tetragonal BiF4Na (space group I41/a, No. 88), temperature: 300 K | ML-r2SCAN meta-GGA | lattice thermal diffusivity α_L 0.55 mm²/s